Surrogate-model predictions for real and hypothetical materials (not first-principles results):

At the ML-HSE06 + spin-orbit coupling level, the InxGa1−xAs (x = 0.875)/InxGa1−xAs (x = 0.25) heterojunction on a (110) ZnSe substrate (remark: this method failed a lab check) shows a hole barrier from the first layer into the second of 0.23 eV.
At the ML-HSE06 + spin-orbit coupling level, the Al0.125Ga0.875As0.375Sb0.625/Zn0.125Mg0.875S0.0625Se0.9375 heterojunction on a (001) In0.6875Al0.3125P substrate (remark: this method failed a lab check) shows a hole barrier from the first layer into the second of 2.33 eV.
According to ML-HSE06 + spin-orbit coupling, Si0.5Ge0.5/Si0.90625Ge0.09375 on Ge(110) (remark: this method failed a lab check) has a hole barrier from the first layer into the second of 0.20 eV.
According to ML-HSE06 + spin-orbit coupling, the InxAl1−xAs (x = 0.5)/In0.25Al0.75As0.375Sb0.625 heterojunction on a (001) InAs substrate (remark: this method failed a lab check) has a hole barrier from the first layer into the second of -0.26 eV.
At the ML-HSE06 + spin-orbit coupling level, the In0.125Al0.125Ga0.75As0.375Sb0.625/ZnxMg1−xSe (x = 0.6875) heterojunction on a (001) InP substrate (remark: this method failed a lab check) shows a hole barrier from the first layer into the second of 1.63 eV.
According to ML-HSE06 + spin-orbit coupling, the In0.0625Ga0.9375As0.5P0.5/GaAs1−xPx (x = 0.4375) heterojunction on a (001) GaAs substrate (remark: this method failed a lab check) has a hole barrier from the first layer into the second of -0.03 eV.
At the ML-HSE06 + spin-orbit coupling level, the Si1−xGex (x = 0.53125)/Si1−xGex (x = 0.5625) heterojunction on a (110) Si0.9375Ge0.0625 substrate (remark: this method failed a lab check) shows a hole barrier from the first layer into the second of -0.03 eV.
According to ML-HSE06 + spin-orbit coupling, the Si0.625Ge0.25Sn0.125/Si1−xGex (x = 0.0625) heterojunction on a (001) Si0.03Ge0.97 substrate (remark: this method failed a lab check) has a hole barrier from the first layer into the second of 0.18 eV.